Sr2NdRuO6 (P21/c), at 300 K by ML-r2SCAN => isotopically pure lattice thermal conductivity 2.50 W/(m K)
NbGe3Ir2 (P-3m1), (0001) slab by an ML model of the study of adsorption in HSE06+D4 (starting from r2SCAN's structures) => adsorption energy of F by HSE06+D4 -0.11 eV
Li2S3B (P3m1), (11-20) surface by ML-r2SCAN => surface energy 0.23 J/m2
HfO2 covered by W3Co, with 2 interfacial O atoms per nm² by ML-r2SCAN (remark: a learned potential made the glass) => unrelaxed work of separation 3.05 J/m²
MnSn4Se5 (I4) by ML-r2SCAN+rVV10 => predicted band gap 0.45 eV
Gd3Sc9Ta4O28 (Amm2), temperature: 300 by ML-r2SCAN => mean lattice thermal conductivity with one isotope of each element at 300 K by the Boltzmann equation in r2SCAN 3.8 W/(m K)
MoS2 monolayer with a Tm0.8P0.2O1.7 overlayer by ML-r2SCAN with hybrid band edges (remark: a learned potential made the glass; this method failed a lab check; 4f levels left out) => electron barrier 3.37 eV
Tl(0001) deposited on ThO2(110) (fluorite structure) by ML-r2SCAN+rVV10 with HSE06 band edges => electron barrier 2.95 eV
B2Se3 (P21/m) by ML-r2SCAN+rVV10 => mean electron effective mass 0.52 m_e
Sr6SmAl4Ge6Os (Amm2), (010) slab by ML-RPBE => adsorption energy of H by RPBE -0.43 eV
V3Ta18Nb3In5Cd (Cmm2) by ML-r2SCAN => bulk modulus 166 GPa
Ni(001) deposited on AlN(11−20) (wurtzite structure) by ML-r2SCAN+rVV10 with HSE06 band edges => electron barrier 3.09 eV
FeP (Pnma), (011) slab by an ML model of the study of adsorption in HSE06+D4 (starting from r2SCAN+rVV10's structures) => adsorption energy of CO by HSE06+D4 -1.60 eV
GaAs0.4375Sb0.5625/InAs0.4375P0.5625 on In0.875Al0.125As(001) by ML-HSE06+SOC (remark: this method failed a lab check) => electron barrier from the first layer into the second -0.25 eV
Ga26YO27 (Fm-3m) by ML-r2SCAN0 => formation energy -1.77 eV/atom
LaRhZn2 (F-43m), (111) slab by ML-RPBE => adsorption energy of S by RPBE -2.19 eV
Al0.3125Ga0.6875As0.625Sb0.375/AlAs0.6875Sb0.3125 on In0.875Al0.125As(001) by ML-HSE06+SOC (remark: this method failed a lab check) => hole barrier from the first layer into the second 0.35 eV
CuAl(001) [C2/m]/Ba2HfS4(001) [I4/mmm] by ML-r2SCAN+rVV10 with HSE06 band edges (remark: this method failed a lab check) => electron barrier -0.60 eV
Na2ZrS3 (C2/m) by ML-r2SCAN => mean electron effective mass 0.96 m_e
Sr6Be3Si7WO26 (C2/c) by ML-HSE06 => electronic permittivity 2.77
Si-Ba-Mg-O-N glass (cation ratio Si:Ba:Mg = 65:28:7, N/(N+O) = 0.16) by ML-r2SCAN+rVV10 (remark: a learned potential made the glass) => density 3.61 g/cm³
BaCaAs2O7 (P-1) by ML-r2SCAN => mean electron effective mass 0.52 m_e
AgMgAuHfO4 (Pmma) by ML-r2SCAN => mean electron effective mass 0.65 m_e
Pt3InO6 (Cmmm) by ML-r2SCAN => formation energy -0.85 eV/atom